Estimates only: a machine-learned model predicted what each named method would give, and no value below is a calculation or measurement. Some random noise has been added.

This section concerns the rhenium–vacancy complex (ReZn–VZn) in zinc-blende ZnS (F-43m), whose binding energy (positive if they attract) (between neutral defects) in ML-HSE06 is 3.8 eV.
With ML-HSE06, the Eb for neutral defects (positive means attraction) for a Sb–Hf defect pair (Sb(O)–Hf(Ce)) in ceria (CeO2) is 3.4 eV.
The ML-HSE06 functional places the pair binding energy (neutral charge states, negative if unbound) for the first-neighbour pair formed by C occupying one S site and the B_W substitutional defect in WS2 monolayer at 1.68 eV.
For the relaxed work of separation of the W (110)/B-terminated CuAl2-type Mo2B (001) stack with an amount of C equivalent to 1/3 ML between the layers (remark: this method has passed no lab check, and failed one on pairs that react), ML-r2SCAN+rVV10 yields about 4.84 J m-2.
